orthorhombic Ta<sub>4</sub>Mo<sub>3</sub>Pt (No. 47)
functional: ML-DFT (r2SCAN)
spectral reflectance R(λ) at 633 nm: 63 %

Ca4Ni2RuC5 (C2/m)
functional: ML-DFT (r2SCAN)
spectral reflectance R(λ) at 633 nm: 36 %

Ti2AlSi2 (Immm)
functional: ML-DFT (r2SCAN)
spectral reflectance R(λ) at 633 nm: 51 %

cubic CaYRh<sub>2</sub> (No. 225)
functional: ML-DFT (r2SCAN)
spectral reflectance R(λ) at 633 nm: 59 %

tetragonal HfPa<sub>12</sub>In<sub>3</sub> (No. 123)
functional: ML-DFT (r2SCAN)
spectral reflectance R(λ) at 633 nm: 69 %

orthorhombic Y<sub>4</sub>PtSe<sub>3</sub> (No. 65)
functional: ML-DFT (r2SCAN)
spectral reflectance R(λ) at 633 nm: 27 %

MnAl6HgRh5 (C2)
functional: ML-DFT (r2SCAN)
spectral reflectance R(λ) at 633 nm: 53 %

tetragonal La<sub>2</sub>CoGaGe (No. 123)
functional: ML-DFT (r2SCAN)
spectral reflectance R(λ) at 633 nm: 53 %

trigonal Eu<sub>2</sub>PtSn<sub>6</sub> (No. 164)
functional: ML-DFT (r2SCAN)
spectral reflectance R(λ) at 633 nm: 61 %

orthorhombic Ca<sub>2</sub>LaAg<sub>3</sub> (No. 65)
functional: ML-DFT (r2SCAN)
spectral reflectance R(λ) at 633 nm: 54 %

tetragonal Ca<sub>2</sub>Co<sub>3</sub>CuSc<sub>4</sub> (No. 115)
functional: ML-DFT (r2SCAN)
spectral reflectance R(λ) at 633 nm: 54 %

tetragonal CuSc<sub>5</sub>Au<sub>4</sub> (No. 123)
functional: ML-DFT (r2SCAN)
spectral reflectance R(λ) at 633 nm: 47 %